Machine-learning estimates, not calculations

crystal  method  remark  work of separation (WoS) [J m⁻²]
fcc Co (111) on top of BaBr₂ (001)  ML-r²SCAN+rVV10  this method failed a lab check: work of separation  0.66
CoSi (110) on top of Rb₂P₃ (111)  ML-r²SCAN+rVV10  this method failed a lab check: work of separation  0.95
I4/mmm MoSi2(001) on P4132 Ta3Al2C(100)  ML-r²SCAN+rVV10  -  4.14
LuRh₂ (110) on top of As₂Se₃ (010)  ML-r²SCAN+rVV10  this method failed a lab check: work of separation  2.11